Machine-learning estimates, not calculations

crystal & theory & remark & result \\
\hline
AgMg(110) in contact with β-silicon nitride-structured Si₃N₄(10−10) & ML-predicted r2SCAN+rVV10 & this method failed its lab check & work of separation (WoS) 1.7 J/m2 \\
film of LaPt₂(110) on CeO₂(110) & ML-predicted r2SCAN+rVV10 & this method failed a lab check: work of separation & work of interfacial separation 2.33 J/m2 \\
film of CaZn₂P₂(0001) on rhombohedral InSe(0001) & ML-predicted r2SCAN+rVV10 & - & work of interfacial separation 0.46 J/m2 \\
Cmcm Hf3AlN(010) on P63/mcm Hf5Ge3(10-10) & ML-predicted r2SCAN+rVV10 & - & work of interfacial separation 4.13 J/m2 \\
film of FePt(100) on Co₃O₄(100) & ML-predicted r2SCAN+rVV10 & this method failed a lab check: work of separation & work of interfacial separation 2.96 J/m2 \\
P4/mmm FePt(001) on P6222 NbGe2(10-11) & ML-predicted r2SCAN+rVV10 & - & work of interfacial separation 3.92 J/m2 \\
R-3 CrI3(0001) on P4/nmm LaOF(101) & ML-predicted r2SCAN+rVV10 & - & work of interfacial separation 0.3 J/m2 \\
P6/mmm TiB2(10-12) on F-43m HoNiSb(110) & ML-predicted r2SCAN+rVV10 & this method failed a lab check: work of separation & work of interfacial separation 2.86 J/m2 \\